Machine-learning estimates, not calculations

| Compound | System | Functional | Result |
|---|---|---|---|
| 4H-SiC | nearest-neighbour configuration of the Bi_Si substitutional defect and the V_C defect | ML-estimated HSE06 | binding energy (positive if they attract) (Bi_Si(+1) + v_C(+1) → Bi_Si–v_C(+2)) 1.61 eV |
| monoclinic HfO2 | nearest-neighbor pair of interstitial Cr and Mn replacing a Hf atom | ML-HSE06 | association energy for Mn_Hf(-2) + Cr_i(0) → Mn_Hf–Cr_i(-2) 0.92 eV |